{"compound": "Fe(110)/CaSnO₃(001) interface", "method": "ML-r2SCAN+rVV10 with HSE06 band edges", "n-type barrier height [eV]": 0.3}
{"compound": "Re(0001) on HfO2(001) (tetragonal zirconia structure)", "method": "ML-r2SCAN+rVV10 with HSE06 band edges", "n-type barrier height [eV]": 2.0}
{"compound": "Sb(0001) on LaScO3(010) (orthorhombic perovskite structure)", "method": "ML-r2SCAN+rVV10 with HSE06 band edges", "n-type barrier height [eV]": 2.9}
{"compound": "CuPd(110)/BaSO₄(100) interface", "method": "ML-r2SCAN+rVV10 with HSE06 band edges", "n-type barrier height [eV]": 3.7}
{"compound": "CuPd(110)/MgGa₂O₄(001) interface", "method": "ML-r2SCAN+rVV10 with HSE06 band edges", "n-type barrier height [eV]": 1.9}
{"compound": "Bi(0001)/NaCl(001) interface", "method": "ML-r2SCAN+rVV10 with HSE06 band edges", "n-type barrier height [eV]": 3.2}
{"compound": "Pd(001)/BaO-ended BaZrO₃(001) interface", "method": "ML-r2SCAN+rVV10 with HSE06 band edges", "n-type barrier height [eV]": 2.3}
{"compound": "Sn(100)/KBr(110) interface", "method": "ML-r2SCAN+rVV10 with HSE06 band edges", "n-type barrier height [eV]": 2.5}
{"compound": "Pb(001)/AlF₃(11−20) interface", "method": "ML-r2SCAN+rVV10 with HSE06 band edges", "n-type barrier height [eV]": 1.2}
{"compound": "Re(0001)/CaMoO₄(001) interface", "method": "ML-r2SCAN+rVV10 with HSE06 band edges", "n-type barrier height [eV]": 0.8}
{"compound": "Tl(0001)/tetragonal zirconia-structured HfO₂(101) interface", "method": "ML-r2SCAN+rVV10 with HSE06 band edges", "n-type barrier height [eV]": 1.7}
{"compound": "Ta(110)/corundum-structured Ga₂O₃(0001) interface", "method": "ML-r2SCAN+rVV10 with HSE06 band edges", "n-type barrier height [eV]": 0.6}
{"compound": "Hf(0001)/rutile-structured TiO₂(110) interface", "method": "ML-r2SCAN+rVV10 with HSE06 band edges", "n-type barrier height [eV]": 0.2}
{"compound": "Ni(001)/B₂O₃(01−11) interface", "method": "ML-r2SCAN+rVV10 with HSE06 band edges", "n-type barrier height [eV]": 3.3}
{"compound": "Ce(111)/ScPO₄(100) interface", "method": "ML-r2SCAN+rVV10 with HSE06 band edges", "n-type barrier height [eV]": 1.4}
{"compound": "Be(0001)/CaWO₄(112) interface", "method": "ML-r2SCAN+rVV10 with HSE06 band edges", "n-type barrier height [eV]": 1.4}
{"compound": "In(101)/SrMoO₄(001) interface", "method": "ML-r2SCAN+rVV10 with HSE06 band edges", "n-type barrier height [eV]": 0.8}
{"compound": "Mo(110) on InTaO4(010) (wolframite structure)", "method": "ML-r2SCAN+rVV10 with HSE06 band edges", "n-type barrier height [eV]": 1.2}
{"compound": "Ir(111)/LiF(110) interface", "method": "ML-r2SCAN+rVV10 with HSE06 band edges", "n-type barrier height [eV]": 6.5}
{"compound": "CuZn(110)/Sr-ended SrHfO₃(101) interface", "method": "ML-r2SCAN+rVV10 with HSE06 band edges", "n-type barrier height [eV]": 2.6}
{"compound": "TiN(001)/BaO(001) interface", "method": "ML-r2SCAN+rVV10 with HSE06 band edges", "n-type barrier height [eV]": 0.3}
{"compound": "K(110)/4H-structured SiC(11−20) interface", "method": "ML-r2SCAN+rVV10 with HSE06 band edges", "n-type barrier height [eV]": 1.3}
{"compound": "Ir(111)/Sc₂O₃(110) interface", "method": "ML-r2SCAN+rVV10 with HSE06 band edges", "n-type barrier height [eV]": 2.8}
{"compound": "Tl(0001)/LiGaO₂(100) interface", "method": "ML-r2SCAN+rVV10 with HSE06 band edges", "n-type barrier height [eV]": 1.8}